1. HfTaMg$_2$Ga$_4$ in C2/m: ML-r²SCAN reflectance (550 nm) 51.9 %
2. Zn$_4$PtV$_2$Ag in R$\bar{3}$m: ML-r²SCAN reflectance (550 nm) 56.4 %
3. Ca2RuN2 in P-3m1: ML-r²SCAN reflectance (550 nm) 42.3 %
4. Sr$_2$RuZnN in P4/mmm: ML-r²SCAN reflectance (550 nm) 58.6 %